1. (140)-oriented Al2 Mg1 S2 Se2 surface (Aem2, No. 39): ML-DFT-r2SCAN ionization energy 6.30 eV